Neural-network predictions for possibly hypothetical materials:

- Cs2Sc5Cr5S16 (space group P4/ncc), evaluated at temperature T = 300 K: ML-r2SCAN percentage contribution of four-phonon processes to the scattering of heat-carrying phonons 6
- ZnMnSc2O6 (space group P21/c), evaluated at temperature T = 300 K: ML-r²SCAN+U percentage contribution of four-phonon processes to the scattering of heat-carrying phonons 15
- ZrNCl (space group P4/nmm), evaluated at temperature T = 300 K: ML-r2SCAN percentage contribution of four-phonon processes to the scattering of heat-carrying phonons 9
- Sc2SbS5 (space group C2/m), at 300 K: ML-r²SCAN+rVV10 percentage contribution of four-phonon processes to the scattering of heat-carrying phonons 9
- BOCl (space group Pmmn), at 300 K: ML-r²SCAN+rVV10 percentage contribution of four-phonon processes to the scattering of heat-carrying phonons 23
- Gd3AsO3 (space group C2/m), at 300 K: ML-r2SCAN percentage contribution of four-phonon processes to the scattering of heat-carrying phonons 10
- Sr2Sc2O5 (space group C2/m), evaluated at temperature T = 300 K: ML-r2SCAN percentage contribution of four-phonon processes to the scattering of heat-carrying phonons 6
- La2MoPtO6 (space group P21/c), evaluated at temperature T = 300 K: ML-r²SCAN+U percentage contribution of four-phonon processes to the scattering of heat-carrying phonons 7
- PdCo2(PO4)2 (space group P-1), evaluated at temperature T = 300 K: ML-r²SCAN+U percentage contribution of four-phonon processes to the scattering of heat-carrying phonons 8
- Ac6AlIn2Sb3O21 (space group P21), evaluated at temperature T = 300 K: ML-r2SCAN percentage contribution of four-phonon processes to the scattering of heat-carrying phonons 10
- PbFe3(RuO4)(SO4)(OH)6 (space group R3m), evaluated at temperature T = 300 K: ML-r²SCAN+U percentage contribution of four-phonon processes to the scattering of heat-carrying phonons 19
- SrTiIO6 (space group P312), evaluated at temperature T = 300 K: ML-r2SCAN percentage contribution of four-phonon processes to the scattering of heat-carrying phonons 6
- Sr2CaPbS4 (space group P2/m), evaluated at temperature T = 300 K: ML-r²SCAN+rVV10 percentage contribution of four-phonon processes to the scattering of heat-carrying phonons 15
- BaSrGa2Se5 (space group Pbca), evaluated at temperature T = 300 K: ML-r2SCAN percentage contribution of four-phonon processes to the scattering of heat-carrying phonons 7
- PtSi3As2 (space group P-6m2), evaluated at temperature T = 300 K: ML-r2SCAN percentage contribution of four-phonon processes to the scattering of heat-carrying phonons 5.4
- YCuTe2 (space group P212121), at 300 K: ML-r2SCAN percentage contribution of four-phonon processes to the scattering of heat-carrying phonons 10